melt-quenched amorphous Zn₁₇.₂Ge₁₀.₉Sn₁₀.₉O₆₀.₉; ML-r2SCAN+rVV10 (remark: a learned potential made the glass); formation energy E_f: -1.68 eV/atom
Hf3Al3C5 (P63/mmc), (0001) surface; an ML model of the study of adsorption in HSE06+D4 (starting from r2SCAN's structures); E_ads(O) from HSE06+D4: -1.54 eV
amorphous Y64Si36 oxynitride with 11% N; ML-r²SCAN (remark: a learned potential made the glass); energy of formation: -3.27 eV/atom
CdSe₂ (Pa3̄); ML-GGA-PBEsol; shear modulus μ: 21.1 GPa